Estimated by a model fitted to DFT

{"formula": "RuAl(110)–MgB2(10−11) (aluminium diboride type) interface", "xc": "ML-estimated r2SCAN+rVV10", "remark": "this method has passed no lab check, and failed one on pairs that react", "interfacial work of separation [J/m2]": 3.6}
{"formula": "Re(0001) (P63/mmc)/Nb4N5(001) (I4/m)", "xc": "ML-estimated r2SCAN+rVV10", "interfacial work of separation [J/m2]": 2.7}
{"formula": "CuZn(110)–ZrO2(001) (tetragonal zirconia structure) interface", "xc": "ML-estimated r2SCAN+rVV10", "remark": "this method failed a lab check: a work of adhesion's change between two substrates", "interfacial work of separation [J/m2]": 0.7}
{"formula": "Fm-3m ScN(100) on R-3c TeO3(01-12)", "xc": "ML-estimated r2SCAN+rVV10", "interfacial work of separation [J/m2]": 2.2}
{"formula": "Cmcm CaTi2O4(001) on Pnma SrZnO2(001)", "xc": "ML-estimated r2SCAN+rVV10", "remark": "this method failed a lab check: work of separation", "interfacial work of separation [J/m2]": 1.5}
{"formula": "NiSb(10-10) (P63/mmc)/BeP2(110) (C2/c)", "xc": "ML-estimated r2SCAN+rVV10", "remark": "this method failed a lab check: work of separation", "interfacial work of separation [J/m2]": 0.7}
{"formula": "MgTe(10-10) (P63mc)/SrAl4O7(110) (C2/c)", "xc": "ML-estimated r2SCAN+rVV10", "interfacial work of separation [J/m2]": 1.4}
{"formula": "FeP2(010) (Pnnm)/AlGaAs2(112) (P-4m2) [zincblende (110)]", "xc": "ML-estimated r2SCAN+rVV10", "interfacial work of separation [J/m2]": 1.1}
{"formula": "LuIr2(111) (Fd-3m)/Co2MnAl(111) (Fm-3m)", "xc": "ML-estimated r2SCAN+rVV10", "interfacial work of separation [J/m2]": 4.8}
{"formula": "P63mc MgTe(10-10) on P42/mnm ZnF2(110)", "xc": "ML-estimated r2SCAN+rVV10", "interfacial work of separation [J/m2]": 0.9}
{"formula": "ThN(111) (Fm-3m)/LaAlO3(0001) (R-3c)", "xc": "ML-estimated r2SCAN+rVV10", "remark": "this method failed a lab check: work of separation", "interfacial work of separation [J/m2]": 1.4}
{"formula": "Fm-3m PbSe(111) on P63/mmc Al5C3N(0001)", "xc": "ML-estimated r2SCAN+rVV10", "interfacial work of separation [J/m2]": 0.4}
{"formula": "Ba2HfS4(001) (I4/mmm)/BeSe(100) (F-43m)", "xc": "ML-estimated r2SCAN+rVV10", "interfacial work of separation [J/m2]": 1.3}
{"formula": "CuPd(110)–BiOCl(001) (matlockite type) interface", "xc": "ML-estimated r2SCAN+rVV10", "remark": "this method failed a lab check: a work of adhesion's change between two substrates", "interfacial work of separation [J/m2]": 0.6}
{"formula": "ScSb(100) (Fm-3m)/Nb(111) (Im-3m)", "xc": "ML-estimated r2SCAN+rVV10", "interfacial work of separation [J/m2]": 2.1}
{"formula": "SiO2(110) (I-42d)/GeAsSe(001) (Pnna)", "xc": "ML-estimated r2SCAN+rVV10", "interfacial work of separation [J/m2]": 0.1}
{"formula": "MoN(10-11) (P63mc)/ZnAs(010) (Pbca)", "xc": "ML-estimated r2SCAN+rVV10", "remark": "this method failed a lab check: work of separation", "interfacial work of separation [J/m2]": 2}
{"formula": "Pt(110) (Fm-3m)/AlInN2(010) (Pmc21) [wurtzite (10-10)]", "xc": "ML-estimated r2SCAN+rVV10", "remark": "this method failed a lab check: work of separation", "interfacial work of separation [J/m2]": 2.8}
{"formula": "R-3m LiCoO2(10-14) on F-43m GaAs(110)", "xc": "ML-estimated r2SCAN+rVV10", "interfacial work of separation [J/m2]": 1}
{"formula": "P4/nmm TaMoN(001) on C2/m NbAs2(20-1)", "xc": "ML-estimated r2SCAN+rVV10", "interfacial work of separation [J/m2]": 1.6}
{"formula": "P21/m HfTe3(001) on P6/mmm Li3N(10-10)", "xc": "ML-estimated r2SCAN+rVV10", "remark": "this method failed a lab check: work of separation", "interfacial work of separation [J/m2]": 0.8}
{"formula": "YB2(10-11) (P6/mmm)/NbAs(101) (I41md)", "xc": "ML-estimated r2SCAN+rVV10", "interfacial work of separation [J/m2]": 2.2}
{"formula": "Pm-3m ZrRh3(100) on P4/mmm NbRu(111)", "xc": "ML-estimated r2SCAN+rVV10", "interfacial work of separation [J/m2]": 5}
{"formula": "CdTe(100) (F-43m)/MgWO4(11-1) (P2/c)", "xc": "ML-estimated r2SCAN+rVV10", "interfacial work of separation [J/m2]": 0.4}